Surrogate-model predictions

With ML-r2SCAN+rVV10, we obtain for P-6m2 molybdenum phosphide (10-10) grown on Pbam red lead (110) (remark: this method failed a lab check: work of separation) a work of separation of 0.63 J/m².

With ML-r2SCAN+rVV10, we obtain for P4/nmm lanthanum copper oxysulfide (101) grown on Pnma lanthanum lutetium oxide (111) a work of separation of 1.41 J/m².

Calculations on Fm-3m Rh(110) on Pm-3m PbTiO3(110) with ML-r2SCAN+rVV10 (remark: this method failed a lab check: work of separation) yield a work of separation of 2.15 J/m².

With ML-r2SCAN+rVV10, we obtain for I41/amd tin(110) grown on P21/m hafnium tritelluride (001) a work of separation of 0.56 J/m².

With ML-r2SCAN+rVV10, we obtain for R-3c aluminum fluoride (01-12) grown on Fm-3m potassium hexachloroplatinate (100) a work of separation of 0.2 J/m².

Calculations on P-3m1 SrZn2As2(10-11) grown on R-3m thallium bismuth sulfide (01-12) with ML-r2SCAN+rVV10 yield a work of separation of 0.57 J/m².

With ML-r2SCAN+rVV10, we obtain for P6/mmm niobium diboride (0001) grown on Pnma yttrium orthoaluminate (001) (remark: this method failed a lab check: work of separation) a work of separation of 2.21 J/m².

Calculations on Immm Nb3B4(001) grown on I41/amd gadolinium vanadate (110) with ML-r2SCAN+rVV10 (remark: this method failed a lab check: work of separation) yield a work of separation of 2.07 J/m².